Calculated results with some random noise added

CdTe, Ar diffusing interstitially, q = 0
functional: approximate HSE06
migration barrier for 3D diffusion: 0.98 eV

diamond-cubic C (Fd-3m), Cl diffusing interstitially, q = -1
functional: approximate HSE06
remark: The program warned of excitonic_instability at the lowest form or on the highest hop, so an electronic state may not be the lowest; At the highest saddle the closed shell isn't the lowest electronic state; If the spin changes on the way, to 2 unpaired electrons, the barrier in r2SCAN could be as low as 2.56 eV; If the spin changes on the way, to 2 unpaired electrons, the barrier in HSE06 could be as low as 2.89 eV
migration barrier for 3D diffusion: 3.06 eV

TiN, Ti-vacancy-assisted migration of Ti-site Re
functional: approximate r2SCAN
migration barrier for 3D diffusion: 4.58 eV

tetragonal SnO (P4/nmm), Pt diffusing interstitially, q = 0
functional: approximate r2SCAN
migration energy for two-dimensional diffusion in the (0 0 1) plane: 0.62 eV